Machine-learning estimates, not calculations

compound & functional & remark & work of separation W$_{sep}$ [J/m²] \\
\hline
Bi(0001) on a K(100) substrate & surrogate r²SCAN+rVV10 & - & 0.6 \\
cubic GeTe(100) on a cubic HfO$_2$(111) substrate & surrogate r²SCAN+rVV10 & - & 0.46 \\
SrAg$_5$(0001) on a CdCl$_2$(0001) substrate & surrogate r²SCAN+rVV10 & this method failed a lab check: work of separation & 0.4 \\
Pt(110) on a Fe(111) substrate & surrogate r²SCAN+rVV10 & - & 5.03 \\
body-centered cubic W(110) on an YI$_3$(0001) substrate & surrogate r²SCAN+rVV10 & this method failed a lab check: work of separation & 0.32 \\
BaCl$_2$(100) on a V$_2$O$_5$(001) substrate & surrogate r²SCAN+rVV10 & - & 0.25 \\
Ti$_2$AlN(0001) on a VH$_2$(111) substrate & surrogate r²SCAN+rVV10 & - & 4.64 \\
MnIr(112) on a Ta$_5$B$_6$(010) substrate & surrogate r²SCAN+rVV10 & - & 4.81 \\
Ti(0001) on a Ba$_2$HfS$_4$(001) substrate & surrogate r²SCAN+rVV10 & this method failed a lab check: work of separation & 1.6 \\
I4/mmm In(001) on P-6m2 NbN(10-12) & surrogate r²SCAN+rVV10 & - & 2.63 \\
Pd$_3$Te$_2$(010) on a FeNi(001) substrate & surrogate r²SCAN+rVV10 & - & 2.82 \\
MgAg(110) on an IrO$_2$(101) substrate & surrogate r²SCAN+rVV10 & - & 2.71 \\
film of Zr(0001) on B-terminated MoB$_2$(0001) & surrogate r²SCAN+rVV10 & this method has passed no lab check, and failed one on pairs that react & 5.79 \\
Pm-3m ScAl3(100) on I4/mmm NbPd3(001) & surrogate r²SCAN+rVV10 & - & 5.13 \\
Ti$_2$AlN(10$\bar{1}$0) on a Bi(0001) substrate & surrogate r²SCAN+rVV10 & - & 1.13 \\
ScPd$_3$(100) on a CoSn$_2$(110) substrate & surrogate r²SCAN+rVV10 & - & 2.6 \\
I4/mmm In(001) on Pm-3m BaMoO3(100) & surrogate r²SCAN+rVV10 & - & 1.11 \\
CuGaSe$_2$(101) on a Ge(110) substrate & surrogate r²SCAN+rVV10 & - & 1.08 \\
hexagonal CdSe(11$\bar{2}$0) on a Sc$_2$S$_3$(001) substrate & surrogate r²SCAN+rVV10 & - & 0.39 \\
TiTe$_2$(0001) on a FePt(001) substrate & surrogate r²SCAN+rVV10 & - & 1.48 \\
Ru$_2$Si(010) on a KCl(100) substrate & surrogate r²SCAN+rVV10 & this method failed a lab check: work of separation & 0.49 \\
film of Ru(0001) on CaO(110) & surrogate r²SCAN+rVV10 & this method failed a lab check: a work of adhesion's change between two substrates & 1.62 \\
FePt(100) on a Li(110) substrate & surrogate r²SCAN+rVV10 & - & 3.37 \\
Ca$_4$As$_2$O(001) on a CrN(100) substrate & surrogate r²SCAN+rVV10 & - & 1.11 \\
Nb$_3$Au(100) on a CaTiO$_3$(100) substrate & surrogate r²SCAN+rVV10 & this method failed a lab check: work of separation & 2.27 \\
I-42m Cu2HgGeS4(001) on P-43m Cu3TaSe4(100) & surrogate r²SCAN+rVV10 & - & 0.71 \\
Fm-3m NaCl(110) on P-3m1 CaI2(0001) & surrogate r²SCAN+rVV10 & - & 0.18 \\
ε-GaSe(0001) on a GdNbO$_4$(110) substrate & surrogate r²SCAN+rVV10 & - & 0.35 \\
Na(100) on an InN(11$\bar{2}$0) substrate & surrogate r²SCAN+rVV10 & this method failed a lab check: work of separation & 1.22 \\
Pd(110) on a Th$_3$N$_4$(0001) substrate & surrogate r²SCAN+rVV10 & this method failed a lab check: work of separation & 2.22 \\
Er(0001) on a ZnCN$_2$(110) substrate & surrogate r²SCAN+rVV10 & this method failed a lab check: work of separation & 2.04 \\
FeSe$_2$(010) on a ZnRh$_2$O$_4$(110) substrate & surrogate r²SCAN+rVV10 & - & 1.96 \\